Machine-learned estimates follow: all values approximate what the named method would give, and none is a calculation or measurement. Some random noise has been added.

For a Zr–O defect pair (Zr_i–O_i) in hexagonal La2O3 (P-3m1, #164), we find the estimated HSE06 binding energy (neutral pair from neutral constituents, positive means attraction) to be 4.2 eV.
The estimated HSE06 value of the E_bind for neutral defects (energy released on pairing) for the Li-O pair (Li_{W}–Oᵢ) in 2H-tungsten(IV) selenide (P6₃/mmc) is 0.6 eV.
For a zinc–vacancy defect pair ($\mathrm{Zn_{Ga}}$–$\mathrm{V_{As}}$) in CuAu-I ordered In$_{0.5}$Ga$_{0.5}$As (an ordered alloy), the binding energy (> 0 is attractive) for neutral defects expected from estimated HSE06 is 1.42 eV.
This section concerns the C-Cu pair (C_i–Cu_Ga) in GaSb-I, whose binding energy (positive = bound) for neutral defects in estimated HSE06 is 1.5 eV.
For a system consisting of a complex of antimony on the hafnium site and chromium on the zirconium site in ordered Hf₀.₅Zr₀.₅O₂ (Pc, an ordered alloy), the estimated HSE06 pairing energy (> 0 is attractive) for neutral pair from neutral constituents is 4.5 eV.
For the complex formed by a missing yttrium atom and niobium at the yttrium position (v_Y–Nb_Y) in cubic Y2O3, estimated HSE06 gives the binding energy of the complex (neutral defects, energy cost of separating the pair) as about 6.1 eV.
Next is a vacancy of As next to Ta on In's site in CuAu-I ordered InGaAs2 (P-4m2, an ordered alloy), where estimated HSE06 puts the binding energy of the complex (neutral pair from neutral constituents, > 0 is attractive) at 0.21 eV.
In the estimated HSE06 description of substitutional bismuth on the oxygen site neighboring vanadium in an interstitial position in wurtzite ZnO, the binding energy (positive if they attract) (between neutral defects) is 2.2 eV.
Question: For a complex of the N_Se substitutional defect and an adsorbed Au atom at nearest-neighbour separation in 1L-WSe2, what is the pair stabilization energy (energy saved by combining two neutral defects into a neutral complex) in estimated HSE06? Answer: 1.7 eV.
Property: complex binding energy (neutral pair from neutral constituents, energy cost of separating the pair); system: the Ga-Bi pair (Ga_Mo–Bi_Mo) in 2H-molybdenum disulfide; estimated HSE06 value: about 0.59 eV.
For the binding energy (positive if they attract) (between neutral defects) of a defect pair of a Bi dopant on a P site and a Bi dopant on a Ga site in zinc-blende gallium monophosphide (F-43m), estimated HSE06 yields 0.5 eV.
Next is an added Ni atom on top of the layer with the S-on-Se substitution as its nearest neighbour in 1L-WSe2, where estimated HSE06 puts the association energy (energy released on pairing, with all species neutral) at 0.8 eV.
We report the estimated HSE06 binding energy (positive if they attract) (between neutral defects) for Na on Al's site next to interstitial Mo in zinc-blende AlAs (F-43m) as 2.34 eV.
For a complex of a germanium atom occupying a calcium lattice site and a lanthanum atom occupying a calcium lattice site (Ge_Ca–La_Ca) in cubic calcium fluoride (Fm-3m, No. 225), the estimated HSE06 binding energy (positive if they attract) (between neutral defects) is about 1.4 eV.
Property: binding energy (positive if they attract) (between neutral defects); system: a bromine-for-arsenic substitution complexed with an indium vacancy defect in CuAu-type InGaAs2 (ordered alloy); estimated HSE06 value: 1.9 eV.
The estimated HSE06 functional places the binding energy of the complex (neutral defects, positive means attraction) for a nearest-neighbor Cl_O–P_O pair in wurtzite zinc oxide at 1.04 eV.
